Neural-network predictions for known or invented materials (not simulated directly).

According to ML-r2SCAN shifted to the HSE06 gap, KCa<sub>2</sub>AtO<sub>6</sub> (space group R3) has an estimated absorption onset energy minus bandgap of 0.28 eV.

According to ML-r2SCAN+rVV10 shifted to the HSE06 gap, Cd2MgI6 (space group P21/c) has an estimated absorption onset energy minus bandgap of 0.16 eV.

According to ML-r2SCAN+U shifted to the HSE06 gap, BeNiGe2O6 (space group C2/c) has an estimated absorption onset energy minus bandgap of 0.71 eV.

According to ML-r2SCAN+rVV10 shifted to the HSE06 gap, AuC<sub>10</sub>In<sub>2</sub>H<sub>10</sub>I<sub>2</sub> (space group C2/m) has an estimated absorption onset energy minus bandgap of 0.18 eV.

According to ML-r2SCAN shifted to the HSE06 gap, Cr<sub>2</sub>CdTeO<sub>6</sub> (space group P2<sub>1</sub>/c) has an estimated absorption onset energy minus bandgap of 0.17 eV.

According to ML-r2SCAN+rVV10 shifted to the HSE06 gap, C<sub>11</sub>H<sub>14</sub>N<sub>2</sub>O<sub>3</sub>Pt (space group P-1) has an estimated absorption onset energy minus bandgap of 0.11 eV.

At the ML-r2SCAN shifted to the HSE06 gap level, RbNaCaI3Br (space group Pnma) shows an estimated absorption onset energy minus bandgap of 0.17 eV.

At the ML-r2SCAN shifted to the HSE06 gap level, Li<sub>3</sub>Y<sub>3</sub>W<sub>2</sub>O<sub>12</sub> (space group Ia-3d) shows an estimated absorption onset energy minus bandgap of 0.19 eV.

According to ML-r2SCAN+rVV10 shifted to the HSE06 gap, Ca₂ClS₄U (space group C2/m) has an estimated absorption onset energy minus bandgap of 0.30 eV.

According to ML-r2SCAN+rVV10 shifted to the HSE06 gap, CsRbGd2S4 (space group P-6m2) has an estimated absorption onset energy minus bandgap of 0.36 eV.

According to ML-r2SCAN+rVV10 shifted to the HSE06 gap, TlCrSnPSe<sub>5</sub>S<sub>2</sub> (space group P-1) has an estimated absorption onset energy minus bandgap of 0.16 eV.

According to ML-r2SCAN shifted to the HSE06 gap + spin-orbit coupling, Ge<sub>5</sub>TeSe<sub>4</sub> (space group I4) has an estimated absorption onset energy minus bandgap of 0.05 eV.